Machine-learned estimates follow: all values approximate what the named method would give, and none is a calculation or measurement. Some random noise has been added.

The neutral-pair binding energy (positive when the pair is more stable than its separate neutral parts) that ML-HSE06 assigns to the nearest-neighbour configuration of a substitutional Hf atom and substitutional Co on the Si site in silicon is about 1.5 eV.
The predicted binding energy (drop in energy from two distant neutral defects to one neutral pair) for substitutional P on the S site immediately neighbouring an extra F atom between lattice sites in zinc-blende ZnS, using ML-HSE06, is 1.5 eV.
System: an extra Hf atom between lattice sites and interstitial Zr side by side in InGaAs2; functional: ML-HSE06; binding energy (neutral pair relative to its separate neutral parts, positive if bound): 0.1 eV.
The short answer is that the ML-r2SCAN segregation energy per dopant atom for interstitial Ni at the Ge(110) face beneath a layer of Hf5Si3 (remark: an idealized interface) is about -2.1 eV.
If you need the solute segregation energy (energy with the dopant at its preferred interface site less that with it in the semiconductor) for a substitutional Al atom where amorphous Y2Zr2O7 meets Si3Ge(001) (remark: an idealized interface; a learned potential made the glass), ML-r2SCAN gives about -1.4 eV.
In the ML-r2SCAN description of the Ru(0001)/β-YF3-type YF3(001) stack with 8.0e14 atoms/cm² of Cl between the layers (remark: not checked against measurements), the relaxed separation work (lower of the values for leaving the impurity on the film or on the substrate) is 0.04 J/m².
In the ML-r2SCAN+rVV10 description of Ag(111) bonded to rutile-type RuO2(110) with 7.7 atoms of O per square nanometre in between (remark: this method has passed no lab check, and failed one on pairs that react), the relaxed separation energy per unit area is 1.9 J/m2.
We report the ML-HSE06 pair dissociation energy (energy needed to split the neutral pair into isolated neutral defects) for the Mg-on-Si substitution next to Bi substituting for Si in SiGe (F-43m) as 1.35 eV.
For the Bi(0001)/Al-ended 211 MAX-type V2AlC(0001) interface with 7.8e14 atoms/cm² of F (remark: this method has passed no lab check, and failed one on pairs that react), the relaxed interfacial work of separation at the ML-r2SCAN+rVV10 level of theory is 0.5 J/m2.
System: vanadium at an interstitial site adjacent to an extra Zr atom between lattice sites in rutile GeO2; functional: ML-HSE06; association energy (energy released on pairing, with all species neutral): 0.1 eV.
Next is the Br_C substitutional defect next to Sb at a site normally held by C in 3C-SiC, where ML-HSE06 puts the pair binding energy (neutral charge states, negative if unbound) at 0.2 eV.
The value we adopt for the ML-r2SCAN relaxed work of separation (cost per unit area of detaching the film, with the impurity on the more favourable face) of Mg(0001) on W-ended WC(0001) (tungsten carbide structure) with H at 1 monolayer coverage where the two meet (remark: not checked against measurements) is 1.8 J/m².
For a single O interstitial at the plane of contact between Ti3Pt5 (relaxed from COD 1522192) and Si(111) (remark: an idealized interface), ML-r2SCAN gives the best-site segregation energy as 0.0 eV.
Our ML-r2SCAN+rVV10 estimate of the relaxed separation work for Sb(0001) in contact with B-ended ZrB2(0001) (aluminium diboride structure) across an interface containing 6.7e14 atoms/cm² of N (remark: this method has passed no lab check, and failed one on pairs that react) is 0.2 J/m2.
ML-r2SCAN | a single C atom replacing Ge in the interfacial region of amorphous Lu0.8Nb0.2O1.7/Ge(001) (remark: an idealized interface; a learned potential made the glass) | segregation energy (dopant energy at the best interface site minus that inside the semiconductor) | about -0.80 eV
Based on ML-HSE06, the pair dissociation energy (energy needed to split the neutral pair into isolated neutral defects) for the first-neighbour pair formed by substitutional Sc on the Ge site and Se at a site normally held by Si in SiGe is estimated at 2.6 eV.
For reference, the ML-HSE06 pairing energy (isolated neutral defects minus neutral pair, positive if bound) for the nearest-neighbour configuration of Ru substituting for Ge and the Mn_i defect in SiGe is 1.6 eV.
Property: relaxed film-substrate work of separation; system: the Ta(110)/tetragonal zirconia-type HfO2(101) junction incorporating 5.9e14 atoms/cm² of B (remark: this method failed a lab check: a work of adhesion's change between two substrates); ML-r2SCAN+rVV10 value: 2.50 J/m².
